According to ML-DFT-r2SCAN, Ti on InGaAs2(001) has an interface energy of -1.0 J/m².

According to ML-DFT-r2SCAN, a TaIr3/InP(100) stack has an interface energy of 1.0 J/m².

According to ML-DFT-r2SCAN, a Ti3Pd5/O-terminated diamond(100) stack has an interface energy of -4.3 J/m².

At the ML-DFT-r2SCAN level, a VN/ZnS(001) stack shows an interface energy of 0.7 J/m².

According to ML-DFT-r2SCAN, a LaPt2/AlGaSb2(001) stack has an interface energy of 0.1 J/m².

According to ML-DFT-r2SCAN, an ErPt2/6H-SiC(0001) stack has an interface energy of 1.2 J/m².

At the ML-DFT-r2SCAN level, ScPd2Ga on diamond(111) shows an interface energy of 3.2 J/m².

At the ML-DFT-r2SCAN level, a Lu3Si5/AlN(10-10) stack shows an interface energy of 1.3 J/m².

At the ML-DFT-r2SCAN level, a ZrOs2/AlSb(001) stack shows an interface energy of 0.8 J/m².

At the ML-DFT-r2SCAN level, a Mo3Si/AlGaN2(000-1) stack shows an interface energy of 1.7 J/m².

At the ML-DFT-r2SCAN level, a Hf2Ga/Ge(100) stack shows an interface energy of 0.2 J/m².

According to ML-DFT-r2SCAN, a MgRh/3C-SiC(100) stack has an interface energy of 1.1 J/m².